Values estimated by a neural network for materials that may not exist (not first-principles results).

monolayer BiOBr on a PtTe electrode; ML-r2SCAN+rVV10; unrelaxed work of separation 0.24 J/m²
non-crystalline GeSe (atomic ratio Ge:Se = 36:64); ML-r2SCAN+D3 (remark: a learned potential made the glass); formation energy -0.17 eV/atom
Y3Ru4Sn (space group #47), neutral vacancy on the Ru sublattice, in the ruthenium-rich limit; ML-r2SCAN; defect formation energy 0.05 eV
P (phosphorus) (space group #166), Si as a dilute alloying solute; ML-r2SCAN+rVV10; heat of solution from its element 0.51 eV
Cd3Be2O5 (space group Cmc21); ML-r2SCAN; shear modulus 44.0 GPa
non-crystalline Hf22.7Si5.6Mg3.1Al3.5O65; ML-r2SCAN+rVV10 (remark: a learned potential made the glass); Young's modulus 134 GPa
NiLa2RhO6 (space group #14); ML-r2SCAN; bulk modulus 171 GPa
tetragonal K2PdCl4 (100)/B3 BeTe (110) interface; ML-r2SCAN+rVV10 (remark: this method failed a lab check); work of separation 0.12 J/m²
Al2TeSe4 (space group I4/m), Al and Te on each other's sites, charge: 0; ML-r2SCAN+rVV10; energy to exchange two nearby atoms 2.99 eV
CsEuPSe4 (space group #11), (100) face; ML-r2SCAN; ionization potential 2.73 eV
ScGa3N (space group #10); ML-r2SCAN; plasma frequency 4.57 eV
InAs/GaSb0.375As0.625, coherently strained to (110)-oriented ZnTe; ML-HSE06 + SOC (remark: this method failed a lab check); hole barrier from the first layer into the second -0.40 eV
Ba2MgGa2P4 (space group C2/m), Mn on Ga's site, in the growth that favours it most; ML-r2SCAN with HSE06 band edges (remark: further charges may be stable); formation energy with Fermi level in mid gap 0.15 eV
monolayer SnS on a Hf (0001) electrode; ML-r2SCAN+rVV10 with HSE06 band edges (remark: this method failed a lab check); electron barrier 1.08 eV
bilayer of IrNiSe4; ML-r2SCAN+rVV10 (remark: this method failed a lab check); work of separation 0.622 J/m²
Y3ZnCr2Ru2 (space group #187); ML-r2SCAN; bulk modulus 89 GPa
Al2W3O12 (space group Pbcn), Si on Al's site; ML-HSE06 (remark: further charges may be stable); transition level above valence band (+1/0) 4.56 eV
non-crystalline In18Ge8.8W7.1O66; ML-r2SCAN+rVV10 (remark: a learned potential made the glass); formation energy -1.90 eV/atom
Sc2NbB4 (space group Imm2); ML-r2SCAN+rVV10; predicted band gap 0.00 eV
BaS (barium sulphide) (space group #225), S self-interstitial; ML-r2SCAN+rVV10 with HSE06 band edges (remark: further charges may be stable); transition level above valence band (+1/0) 0.40 eV
Ti4Bi2O7 (space group #55); ML-r2SCAN+U; predicted band gap 0.00 eV
NaNiPS4 (space group #140); ML-r2SCAN+rVV10; bulk modulus 22.7 GPa
BaBi4Ti4O15 (barium bismuth titanate) (space group #1); ML-HSE06; predicted band gap 3.70 eV
YSb on Ge(001); ML-r2SCAN; interface energy 0.59 J/m²